Surrogate-model predictions

surrogate HSE06 run on rutile SnO2 (#136), Be_Sn-Ni_Sn complex finished: pairing energy for Be_Sn^• + Ni_Sn^• → (Be_Sn-Ni_Sn)^•• (positive means attraction) = 0.91 eV
ML-predicted HSE06 run on 4H-SiC, Cl_Si-Ni_i complex (remark: shallow levels aren't counted) finished: (-1/-2) charge transition level above the VBM = 2.89 eV
ML-predicted HSE06 run on diamond-cubic Ge (Fd-3m), Bi on Ge's site next to a vacancy of Ge (remark: shallow levels aren't counted) finished: (-1/-2) charge transition level above the VBM = 0.42 eV
surrogate r2SCAN run on MoS2 (#194), chlorine hopping between interstitial positions, bulk 2H, singly positive finished: migration barrier = 0.73 eV